* C₁₂H₁₈S₆ in R-3: ML-r2SCAN+rVV10 and r2SCAN electron polaron binding 77 meV
* Ag₂CdSe₃SiTe in Cm: ML-r2SCAN+rVV10 and r2SCAN electron polaron binding 6 meV
* PRhSe in C222: ML-r2SCAN electron polaron binding 5 meV
* C₁₅H₈Br₂O₃ in P-1: ML-r2SCAN electron polaron binding 115 meV
* silver cadmium fluoride Ag₂Cd₃F₈ in C2/m: ML-r2SCAN electron polaron binding 125 meV
* silver indium hafnium sulfide AgInHfS₄ in Imma: ML-r2SCAN electron polaron binding 30 meV
* strontium calcium cadmium antimonide SrCaCdSb₂ in Cmc2₁: ML-r2SCAN+rVV10 and r2SCAN electron polaron binding 13 meV
* B₂BaBe₂F₂MgO₆ in P-3: ML-r2SCAN electron polaron binding 194 meV
* rubidium silver oxide Rb₃AgO₂ in Ibam: ML-r2SCAN electron polaron binding 86 meV
* BiCaO₆SrY in P2₁: ML-r2SCAN electron polaron binding 150 meV
* cobalt niobium oxide CoNbO₄ in C2/c: ML-r2SCAN electron polaron binding 179 meV
* BaMgPSbSr in Cmc2₁: ML-r2SCAN+rVV10 and r2SCAN electron polaron binding 23 meV